Estimates for ideal, clean interfaces

When RuO2 (100) [P42/mnm]/NdTe (100) [Fm-3m] is calculated with ML-r2SCAN+rVV10, the ideal work of separation (W_sep) is 2.5 J/m^2. When C2/m Sr2Ru3O10(100) on Im-3m W(110) is calculated with ML-r2SCAN+rVV10, the ideal work of separation (W_sep) is 3.23 J/m^2.